Note: every value here is a machine-learned estimate of the named method's result; none was calculated or measured. Some random noise has been added.

Q: What is the ML-predicted DFT (r2SCAN) interfacial work of separation (both surfaces relaxed, impurity retained by the one that binds it more strongly) for the CuZn(110)-on-WSi$_2$(001) (molybdenum disilicide structure) interface carrying Cr at an areal density of 4.9 nm^-2 (remark: not checked against measurements)? A: 2.2 J m⁻².
ML-predicted hybrid DFT (HSE06) | interstitial Ti next to interstitial Zn in rutile TiO2 (P42/mnm) | binding energy (energy cost of separating the pair) for neutral pair from neutral constituents | -0.93 eV
This section concerns the Mo(110)/Hf-terminated SrHfO$_3$(101) (orthorhombic perovskite structure) junction incorporating 1.1e15 atoms/cm² of C (remark: not checked against measurements), whose relaxed work of separation in ML-predicted DFT (r2SCAN) is 0.9 J m⁻².
In the case of the AgMg(110)/Mg-terminated MgB$_2$(0001) (aluminium diboride structure) boundary decorated with H at 3/4 monolayer coverage (remark: this method has passed no lab check, and failed one on pairs that react), the separation energy per unit area (after relaxation, impurity kept on the side that minimizes the energy) from ML-predicted r²SCAN+rVV10 is 1.2 J m⁻².
Our ML-predicted hybrid DFT (HSE06) estimate of the binding energy E_b (positive if bound) for neutral pair from neutral constituents for H on O's site next to P on O's site in Cu2O (Pn-3m) is 0.6 eV.
The value we adopt for the ML-predicted hybrid DFT (HSE06) association energy (neutral pair from neutral constituents, positive = bound) of Sr on Y's site next to interstitial Zr in cubic Y2O3 (Ia-3) is about 5.19 eV.
Entry for the Te-on-Ge substitution placed at the In-on-Ge(001) interface (remark: an idealized interface): ML-predicted DFT (r2SCAN) best-site segregation energy (interface minus semiconductor interior) = about -2.1 eV.
Here the impurity-modified work of separation for the interface between Cr(110) and YOF(0001) (rhombohedral oxyfluoride structure) containing 12.1 atoms/nm² of Cl (remark: this method failed a lab check: a work of adhesion's change between two substrates) is given by ML-predicted r²SCAN+rVV10 as about 0.4 J m⁻².
In ML-predicted DFT (r2SCAN), the relaxed separation work (lower of the values for leaving the impurity on the film or on the substrate) associated with a layer of Cu(001) on a substrate of Pd$_2$Si(11$\bar{2}$1) (Fe2P structure) with 0.25 ML of H sandwiched between them (remark: not checked against measurements) is about 2.2 J m⁻².
In the case of a complex of a nitrogen self-interstitial and a chromium-for-gallium substitution (N_i–Cr_Ga) in GaN, the binding energy (positive if they attract) (between neutral defects) from ML-predicted hybrid DFT (HSE06) is about 2.2 eV.
ML-predicted hybrid DFT (HSE06) | a single vanadium atom replacing Te and one Co atom adsorbed on the sheet side by side in monolayer MoTe$_2$ | defect binding energy (pair and separate parts all uncharged, positive means bound) | 1.67 eV
Method: ML-predicted hybrid DFT (HSE06); property: E$_b$ (neutral pair from neutral constituents, isolated defects minus complex); structure: Ru on Ca's site next to Se on F's site in CaF2 (Fm-3m); value: 5.72 eV.
ML-predicted r²SCAN+rVV10 | MgO(110) (rock salt structure) covered first with H at a dose of 9.4e14 cm^-2 and then with Pd(001) (remark: this method failed a lab check: a work of adhesion's change between two substrates) | relaxed work of separation (impurity left on the energetically preferred surface) | 1.73 J m⁻²
Method: ML-predicted hybrid DFT (HSE06); property: E_b (positive = bound) for neutral pair from neutral constituents; structure: a defect pair of a nitrogen interstitial and substitutional beryllium in diamond cubic elemental silicon (Fd-3m, no. 227); value: 2.46 eV.
The table lists the ML-predicted DFT (r2SCAN) segregation energy (minimum dopant energy over interface sites minus its energy within the semiconductor) for substitutional C at the buried interface of CoSi$_2$-covered Si(111) (remark: an idealized interface) as about 0.9 eV.
For the La(111)-on-B-terminated ZrB$_2$(0001) (aluminium diboride structure) interface carrying an amount of S equivalent to 0.57 ML (remark: not checked against measurements), the relaxed work of separation expected from ML-predicted DFT (r2SCAN) is 3.2 J m⁻².
ML-predicted DFT (r2SCAN) segregation energy (negative when the best interface site is more stable than a site inside the semiconductor) for O at an interstitial site at the Ge(001) face beneath a layer of LaSi (FeB type) (remark: an idealized interface): about -3.5 eV.
